Machine-learning estimates, not calculations

ML-estimated r2SCAN+rVV10 gives Sr₂ZnN₂(110) covered by Fe₃C(010) (remark: this method failed a lab check: work of separation) a work of separation (WoS) of 2.4 J/m^2. ML-estimated r2SCAN+rVV10 gives Im-3m W(111) on Cmc21 WP2(010) a work of separation (WoS) of 3.7 J/m^2. ML-estimated r2SCAN+rVV10 gives PbS(100) covered by CuAu₃(100) (remark: this method failed a lab check: work of separation) a work of separation (WoS) of 1.2 J/m^2. ML-estimated r2SCAN+rVV10 gives Tl₂PtCl₆(111) covered by Ca₂SnO₄(010) a work of separation (WoS) of 0.7 J/m^2. ML-estimated r2SCAN+rVV10 predicts that Ti(101̄0) covered by Be(0001) has a work of separation (WoS) of 3.9 J/m^2. ML-estimated r2SCAN+rVV10 gives HoTl(111) covered by Ti₃O(101̄0) a work of separation (WoS) of 2.8 J/m^2. ML-estimated r2SCAN+rVV10 predicts that P-6m2 MoP(10-10) on Pm-3n Nb3Sn(110) has a work of separation (WoS) of 4.1 J/m^2. ML-estimated r2SCAN+rVV10 gives KCl(100) covered by TiAlN₂(001) [rock salt (100)] (remark: this method failed a lab check: work of separation) a work of separation (WoS) of 0.4 J/m^2. ML-estimated r2SCAN+rVV10 predicts that P63/mmc Pt2Si3(0001) on Pmn21 AgCd2GaS4(010) (remark: this method failed a lab check: work of separation) has a work of separation (WoS) of 1.3 J/m^2. ML-estimated r2SCAN+rVV10 gives V₃Sn(100) covered by Tm(101̄0) a work of separation (WoS) of 3 J/m^2. ML-estimated r2SCAN+rVV10 gives BaMg₂As₂(0001) covered by hexagonal C(0001) (remark: this method failed a lab check: work of separation) a work of separation (WoS) of 0.3 J/m^2. ML-estimated r2SCAN+rVV10 predicts that Im-3m Nb(110) on I4/mmm NbPd3(001) has a work of separation (WoS) of 5.1 J/m^2. ML-estimated r2SCAN+rVV10 gives Cr₃Si(110) covered by LaSb(100) a work of separation (WoS) of 2.5 J/m^2. ML-estimated r2SCAN+rVV10 gives V₂O₅(001) covered by Pt₂Si(101) (remark: this method failed a lab check: work of separation) a work of separation (WoS) of 0.8 J/m^2. ML-estimated r2SCAN+rVV10 predicts that RbGeI₃(110) covered by Tc(0001) (remark: this method failed a lab check: work of separation) has a work of separation (WoS) of 1.4 J/m^2. ML-estimated r2SCAN+rVV10 gives LiTa₃O₈(010) covered by V₂AlC(0001) (remark: this method failed a lab check: work of separation) a work of separation (WoS) of 2.6 J/m^2. ML-estimated r2SCAN+rVV10 predicts that InGaO₃(112̄0) covered by AuBr(001) has a work of separation (WoS) of 0.3 J/m^2. ML-estimated r2SCAN+rVV10 gives RuAl(110) covered by MgB₂(101̄1) a work of separation (WoS) of 3.7 J/m^2. ML-estimated r2SCAN+rVV10 predicts that PrHg(111) covered by Nb₅N₆(0001) has a work of separation (WoS) of 3.1 J/m^2. ML-estimated r2SCAN+rVV10 gives LuPd(100) covered by IrSi(101) a work of separation (WoS) of 4 J/m^2. ML-estimated r2SCAN+rVV10 predicts that Cr₃C₂(001) covered by LaPd₃(110) has a work of separation (WoS) of 3.3 J/m^2. ML-estimated r2SCAN+rVV10 predicts that MgO₂H₂(0001) covered by MgB₂(101̄0) (remark: this method failed a lab check: work of separation) has a work of separation (WoS) of 0.6 J/m^2. ML-estimated r2SCAN+rVV10 predicts that NaF(100) covered by NbSi₂(101̄0) (remark: this method failed a lab check: work of separation) has a work of separation (WoS) of 0.9 J/m^2. ML-estimated r2SCAN+rVV10 gives Pm-3m HoMg(110) on Fd-3m Ag2MoO4(110) (remark: this method failed a lab check: work of separation) a work of separation (WoS) of 3.5 J/m^2. ML-estimated r2SCAN+rVV10 predicts that Im-3m V(100) on I-43d Y2C3(100) has a work of separation (WoS) of 3.3 J/m^2. ML-estimated r2SCAN+rVV10 predicts that Fm-3m NdSe(100) on Pm-3m NbIr3(110) has a work of separation (WoS) of 3 J/m^2. ML-estimated r2SCAN+rVV10 predicts that Ca₃PN(100) covered by PtIn₂(110) (remark: this method failed a lab check: work of separation) has a work of separation (WoS) of 1.3 J/m^2. ML-estimated r2SCAN+rVV10 gives Cmcm CaAg(001) on P-42m AgIn5Se8(001) (remark: this method failed a lab check: work of separation) a work of separation (WoS) of 1.5 J/m^2. ML-estimated r2SCAN+rVV10 gives cubic ZnS(110) covered by ZrPtGe(100) (remark: this method failed a lab check: work of separation) a work of separation (WoS) of 2 J/m^2. ML-estimated r2SCAN+rVV10 gives P4mm BaTiO3(110) on P31c Si3N4(10-10) a work of separation (WoS) of 2.8 J/m^2. ML-estimated r2SCAN+rVV10 predicts that CsCl(100) covered by Fe₃O₄(100) (remark: this method failed a lab check: work of separation) has a work of separation (WoS) of 0.7 J/m^2. ML-estimated r2SCAN+rVV10 gives YCuS₂(100) covered by PdCoO₂(011̄5) (remark: this method failed a lab check: work of separation) a work of separation (WoS) of 1.3 J/m^2.